Estimates for ideal, clean interfaces

film of Os(0001) on LiGaO₂(010) / estimated r2SCAN+rVV10 (remark: this method failed a lab check: a work of adhesion's change between two substrates) / interface separation energy 1.61 J/m^2
I4/mmm HfH₂(112)/Pbam Ca₂SnO₄(101) stack / estimated r2SCAN+rVV10 (remark: this method failed a lab check: work of separation) / work of separation per unit area 1.79 J/m^2
Im-3m Ta(110) on Pnma Ni3B(010) / estimated r2SCAN+rVV10 / work of separation per unit area 5.43 J/m^2
P3̄m1 Pr₂O₃(0001)/F4̄3m SiC(111)A stack / estimated r2SCAN+rVV10 / work of separation per unit area 2.41 J/m^2
Os(0001) on BeAl2O4(101) (olivine structure) / estimated r2SCAN+rVV10 (remark: this method failed a lab check: a work of adhesion's change between two substrates) / interface separation energy 1.39 J/m^2
Pmn2₁ WTe₂(001)/P6₃/mmc Nb₂AlC(0001) stack / estimated r2SCAN+rVV10 / work of separation per unit area 1.95 J/m^2
P4₂/nmc HfO₂(100)/Fm3̄m Cs₂PtCl₆(110) stack / estimated r2SCAN+rVV10 / work of separation per unit area 0.44 J/m^2
P4₁32 Ta₃Al₂C(110)/Pm3̄n Mo₃Ge(110) stack / estimated r2SCAN+rVV10 / work of separation per unit area 5.36 J/m^2
Fm-3m Pd(110) on Fdd2 Y3Ge5(011) / estimated r2SCAN+rVV10 / work of separation per unit area 3.95 J/m^2
Pm3̄m HfIr₃(100)/I4/mmm Gd₂BiO₂(001) stack / estimated r2SCAN+rVV10 / work of separation per unit area 4.17 J/m^2
C2/m Hf₂Te(100)/Fd3̄m PrPt₂(100) stack / estimated r2SCAN+rVV10 / work of separation per unit area 2.34 J/m^2
film of NiAl(110) on RhSi(110) / estimated r2SCAN+rVV10 (remark: this method has passed no lab check, and failed one on pairs that react) / interface separation energy 2.82 J/m^2